Properties predicted by machine learning for possibly hypothetical materials (not first-principles results):

[ML-r²SCANh] Cs2AlTi2BO8 in Pna2_1 (remark: without LO-TO splitting): highest phonon wavenumber at q = 0 (without LO–TO splitting) = 1157 1/cm
[ML-r2SCAN meta-GGA] NaBiO2 in C2/c (remark: without LO-TO splitting): highest phonon wavenumber at q = 0 (without LO–TO splitting) = 501 1/cm
[ML-r2SCAN meta-GGA] Ba3WO6 in P2_1/c (remark: without LO-TO splitting): highest phonon wavenumber at q = 0 (without LO–TO splitting) = 774 1/cm
[ML-r²SCAN+rVV10] Tl6In4Te11Se2 in Cc (remark: without LO-TO splitting): highest phonon wavenumber at q = 0 (without LO–TO splitting) = 199 1/cm
[ML-r²SCAN+rVV10] Cs4AgBiTe in R3m (remark: without LO-TO splitting): highest phonon wavenumber at q = 0 (without LO–TO splitting) = 157 1/cm
[ML-r²SCAN+rVV10] Sr24ZnIn2SbP19 in P-3 (remark: without LO-TO splitting): highest phonon wavenumber at q = 0 (without LO–TO splitting) = 300 1/cm
[ML-r²SCAN+U] LiAlO2 in Pna2_1 (remark: without LO-TO splitting): highest phonon wavenumber at q = 0 (without LO–TO splitting) = 831 1/cm
[ML-PBEsol+U] BaCoAgP2O8 in P21/c (remark: without LO-TO splitting): highest phonon wavenumber at q = 0 (without LO–TO splitting) = 1122 1/cm
[ML-r²SCAN+rVV10] Cd7InP16 in P1 (remark: without LO-TO splitting): highest phonon wavenumber at q = 0 (without LO–TO splitting) = 472 1/cm
[ML-r2SCAN meta-GGA] Cd3BeS4 in Pmn2_1 (remark: without LO-TO splitting): highest phonon wavenumber at q = 0 (without LO–TO splitting) = 493 1/cm
[ML-r2SCAN meta-GGA] CaTi2O5 in Cmmm (remark: without LO-TO splitting): highest phonon wavenumber at q = 0 (without LO–TO splitting) = 839 1/cm
[ML-r2SCAN meta-GGA] Mn2ZnSbRh2 in R-3m (remark: without LO-TO splitting): highest phonon wavenumber at q = 0 (without LO–TO splitting) = 234 1/cm
[ML-r2SCAN meta-GGA] LuZnGaO4 in P2/m (remark: without LO-TO splitting): highest phonon wavenumber at q = 0 (without LO–TO splitting) = 688 1/cm
[ML-r2SCAN meta-GGA] Ba2RaCu3Si6O18 in P2/c (remark: without LO-TO splitting): highest phonon wavenumber at q = 0 (without LO–TO splitting) = 1125 1/cm
[ML-r²SCAN+rVV10] C15H14InNOS in P-1 (remark: without LO-TO splitting): highest phonon wavenumber at q = 0 (without LO–TO splitting) = 3168 1/cm
[ML-r2SCAN meta-GGA] PtSn2 in Fm-3m (remark: without LO-TO splitting): highest phonon wavenumber at q = 0 (without LO–TO splitting) = 142 1/cm
[ML-PBEsol+U] CuBi5O8 in C2/m (remark: without LO-TO splitting): highest phonon wavenumber at q = 0 (without LO–TO splitting) = 609 1/cm
[ML-r2SCAN meta-GGA] Sn2O(SO4) in P-42_1c (remark: without LO-TO splitting): highest phonon wavenumber at q = 0 (without LO–TO splitting) = 1119 1/cm
[ML-r2SCAN meta-GGA] MgAgTeWO6 in P2_1/c (remark: without LO-TO splitting): highest phonon wavenumber at q = 0 (without LO–TO splitting) = 880 1/cm
[ML-r²SCAN0] Ga16SnGe3S16 in P-42c (remark: without LO-TO splitting): highest phonon wavenumber at q = 0 (without LO–TO splitting) = 389 1/cm
[ML-r2SCAN meta-GGA] Mg2B2O5 in P2_12_12_1 (remark: without LO-TO splitting): highest phonon wavenumber at q = 0 (without LO–TO splitting) = 1472 1/cm
[ML-r2SCAN meta-GGA] Mg4Pd7Au in P-1 (remark: without LO-TO splitting): highest phonon wavenumber at q = 0 (without LO–TO splitting) = 274 1/cm
[ML-r2SCAN meta-GGA] Sc7AlP8 in F-43m (remark: without LO-TO splitting): highest phonon wavenumber at q = 0 (without LO–TO splitting) = 391 1/cm
[ML-r²SCAN+rVV10] Sr4Sb2Te in I-42d (remark: without LO-TO splitting): highest phonon wavenumber at q = 0 (without LO–TO splitting) = 152 1/cm
[ML-r2SCAN meta-GGA] Zn2YF6 in Immm (remark: without LO-TO splitting): highest phonon wavenumber at q = 0 (without LO–TO splitting) = 448 1/cm
[ML-r²SCAN+rVV10] CaBe2Sb2 in C2/m (remark: without LO-TO splitting): highest phonon wavenumber at q = 0 (without LO–TO splitting) = 517 1/cm
[ML-r²SCAN+rVV10] Rb3Ac3NpS8 in R-3m (remark: without LO-TO splitting): highest phonon wavenumber at q = 0 (without LO–TO splitting) = 273 1/cm
[ML-r2SCAN meta-GGA] TiCo6Ge6 in P6/mmm (remark: without LO-TO splitting): highest phonon wavenumber at q = 0 (without LO–TO splitting) = 355 1/cm
[ML-r2SCAN meta-GGA] BaYSi4N7 in P2_1/m (remark: without LO-TO splitting): highest phonon wavenumber at q = 0 (without LO–TO splitting) = 1081 1/cm
[ML-r2SCAN meta-GGA] Sc2MgGa2 in P4/mbm (remark: without LO-TO splitting): highest phonon wavenumber at q = 0 (without LO–TO splitting) = 275 1/cm
[ML-r²SCAN+U] Sr2AlAsO6 in R3 (remark: without LO-TO splitting): highest phonon wavenumber at q = 0 (without LO–TO splitting) = 753 1/cm
[ML-r²SCAN+U] ZrGeFe4O8 in R3m (remark: without LO-TO splitting): highest phonon wavenumber at q = 0 (without LO–TO splitting) = 714 1/cm